Predictions of a model fitted to DFT for known or invented materials (not calculations):

When GaSn4Sb5 (R3m) is calculated with ML-DFT-HSE06, the estimated band gap is 0.23 eV.